The following values are all machine-learning estimates of the named functional's results, rather than calculations or measurements. Some random noise has been added.

The entry for the TiN(001)/fluorite-type NiSi2(110) stack with 9.8 atoms of S per square nanometre between the layers (remark: this method has passed no lab check, and failed one on pairs that react) records the estimated r2SCAN+rVV10 relaxed separation work (lower of the values for leaving the impurity on the film or on the substrate) as about 1.65 J/m².
In the estimated r2SCAN+rVV10 description of RuAl(110) on ScB2(10-11) (aluminium diboride structure) with O at a coverage of 3/4 ML where the two meet (remark: this method has passed no lab check, and failed one on pairs that react), the relaxed adhesion energy (work per area to split the interface, minimized over which surface keeps the impurity) is 0.9 J/m².
Estimated r2SCAN+rVV10 | the Ba(110)/bixbyite-type Sc2O3(110) interface with F at 0.88 monolayer coverage (remark: this method failed a lab check: a work of adhesion's change between two substrates) | film-substrate work of separation (including relaxation, with the impurity remaining on the surface where it is more stable) | 1.33 J/m2
For the interfacial work of separation (both surfaces relaxed, impurity retained by the one that binds it more strongly) of the Cd(0001)/RhSi(001) (FeSi structure) stack with F at 2/3 monolayer coverage between the layers (remark: this method has passed no lab check, and failed one on pairs that react), estimated r2SCAN+rVV10 yields about 0.9 J/m2.
According to estimated r2SCAN+rVV10, the interfacial work of separation (both surfaces relaxed, impurity retained by the one that binds it more strongly) for the Rh(001)/fluorite-type CaF2(111) interface after the addition of 5.9e14 atoms/cm² of C (remark: this method failed a lab check: a work of adhesion's change between two substrates) equals 0.4 J/m2.
For Os(0001) on B-ended aluminium diboride-type ScB2(0001) with 11.7 atoms/nm² of N trapped beneath the film (remark: this method has passed no lab check, and failed one on pairs that react), the work of separation after relaxation expected from estimated r2SCAN+rVV10 is 1.6 J/m².
The value we adopt for the estimated r2SCAN+rVV10 interfacial work of separation of the interface between Pt(111) and YOF(0001) (rhombohedral oxyfluoride structure) containing B at 9.2 atoms per nm² (remark: this method failed a lab check: a work of adhesion's change between two substrates) is 0.6 J/m2.
When W(110) on monazite-type LaPO4(010) with N at a coverage of 1/2 ML between them (remark: this method failed a lab check: a work of adhesion's change between two substrates) is treated with estimated r2SCAN+rVV10, the interfacial work of separation is about 0.85 J/m2.
The estimated r2SCAN impurity-modified work of separation for Ru(0001) bonded to delafossite-type PdCoO2(01-12) with Cl at a dose of 4.4e14 cm^-2 in between (remark: not checked against measurements) is 0.3 J/m².
With exchange and correlation described by estimated r2SCAN+rVV10, the relaxed film-substrate work of separation for the Pb(001)/WSi2(110) (molybdenum disilicide structure) interface after the addition of 1.08 ML of B (remark: this method has passed no lab check, and failed one on pairs that react) is 1.0 J/m2.
System: Bi(0001) on bixbyite-type Sc2O3(110) with a sheet density of 5.1e14 B atoms per cm² where the two meet (remark: not checked against measurements); functional: estimated r2SCAN; relaxed film-substrate work of separation: 0.5 J/m2.
Checked the estimated r2SCAN+rVV10 impurity-modified work of separation for the Bi(0001)/fluorite-type ThO2(111) boundary decorated with a sheet density of 3.3e14 Cl atoms per cm² (remark: this method failed a lab check: a work of adhesion's change between two substrates) and got 0.6 J/m².
In estimated r2SCAN+rVV10, the film-substrate work of separation (including relaxation, with the impurity remaining on the surface where it is more stable) associated with In(101) on rock salt-type HfC(001) with 5.1e14 N atoms per square centimetre trapped beneath the film (remark: this method has passed no lab check, and failed one on pairs that react) is 1.4 J/m2.
Applied to an interface holding 13.0 Cl atoms per square nanometre between NiAl(110) and rock salt-type VC(001) (remark: not checked against measurements), estimated r2SCAN gives the interfacial work of separation (both surfaces relaxed, impurity retained by the one that binds it more strongly) as about 0.1 J/m2.
